Machine-learning estimates for known or invented materials:

With ML-HSEsol, we obtain for BiBrF₂ (Ama2) an ε∞ of 4.11. Calculations on RhVO₄ (Cc) with ML-HSE06 yield an ε∞ of 8.9. With ML-r2SCAN+U and HSE06, we obtain for Sr₃CaNi₂W₂O₁₂ (P1) an ε∞ of 4.30. With ML-B3LYP, we obtain for Ca₂CdTeSe₂ (Cmc2₁) an ε∞ of 4.70. Calculations on Sr₂Pd(PO₄)₂ (C2/m) with ML-r2SCAN yield an ε∞ of 2.99. Calculations on FrSrAmF8 (R-3) with ML-HSE06 yield an ε∞ of 2.36. With ML-r2SCAN0, we obtain for Sr₃HfO₅ (P4/ncc) an ε∞ of 3.12. With ML-r2SCAN, we obtain for monoclinic double perovskite Sr₂GdTaO₆ a r2SCAN high-frequency relative permittivity of 4.13. With ML-HSE06, we obtain for Na₃HfTeAsO₉ (Cm) an ε∞ of 3.19. Calculations on Rb2SnMo3O12 (R-3m) with ML-r2SCAN yield a r2SCAN high-frequency relative permittivity of 4.35. With ML-r2SCAN+U and HSE06, we obtain for Li₂MnNb₂O₅ (R3m) an ε∞ of 6.26. With ML-r2SCAN, we obtain for BeLu₂Te₄ (Pnma) a r2SCAN high-frequency relative permittivity of 7.97. With ML-r2SCAN, we obtain for Rb2AgInI6 (I-42m) a r2SCAN high-frequency relative permittivity of 4.13. With ML-r2SCAN, we obtain for TmScIn₂O₆ (Pnma) an ε∞ of 4.37. With ML-r2SCAN and r2SCAN+rVV10, we obtain for GeHgZn₂Se₄ (I4̄2m) an ε∞ of 9.1. With ML-r2SCAN, we obtain for Ba₂SiSe₂S₂ (P2₁/m) a r2SCAN high-frequency relative permittivity of 4.72.